Surrogate-model predictions

Ti(101̄0) [P6₃/mmc]/Cu(111) [Fm3̄m] by estimated r2SCAN+rVV10 -> interface separation energy 3.8 J/m^2
Ga₂O₃(011̄2) [R3̄c]/SeO₂(100) [P4₂/mbc] by estimated r2SCAN+rVV10 -> interface separation energy 0.5 J/m^2
Pm-3m RuAl(111) on P4/nmm SrHBr(001) by estimated r2SCAN+rVV10 (remark: this method failed a lab check: work of separation) -> interface separation energy 0.7 J/m^2
SrSn₂As₂(0001) [R3̄m]/YSi(001) [Cmcm] by estimated r2SCAN+rVV10 -> interface separation energy 0.8 J/m^2
CuAu(101) [P4/mmm]/Ni₃S₂(101̄1) [R32] by estimated r2SCAN+rVV10 -> interface separation energy 1.5 J/m^2
VB(010) [Cmcm]/YPo(100) [Fm3̄m] by estimated r2SCAN+rVV10 -> interface separation energy 2 J/m^2
Pm-3m TiTc(110) on Cmc21 Zn2PN3(100) by estimated r2SCAN+rVV10 (remark: this method failed a lab check: work of separation) -> interface separation energy 2.2 J/m^2
As(0001) [R3̄m]/BaMg₂P₂(0001) [P3̄m1] by estimated r2SCAN+rVV10 (remark: this method failed a lab check: work of separation) -> interface separation energy 0.5 J/m^2